Learned estimates of DFT results for materials that may not exist (not calculations)

melt-quenched amorphous gallium-germanium-arsenic-tellurium (29 at.% Ga, 15 at.% Ge, 6 at.% As and 50 at.% Te) was studied in ML-r2SCAN+D3 (remark: a learned potential made the glass), where its formation energy per atom (ΔEf) equals -0.2 eV per atom.
melt-quenched amorphous Ta14.2Ti12.4Hf4.3O69 was studied in ML-r2SCAN with HSE06's shift (remark: a learned potential made the glass; this method failed a lab check), where its estimated Tauc-plot optical bandgap equals 4.3 eV.
A neutral Se monovacancy in monoclinic Y4SbTe2Se in P2/m, monoclinic (Se-rich) was studied in ML-DFT (r2SCAN), where its defect formation energy equals 4.6 eV.
6H SiC(0001)B/orthorhombic ScAlO3(100) was studied in ML-r2SCAN+rVV10 (remark: this method failed a lab check), where its work of separation equals 2.5 J m-2.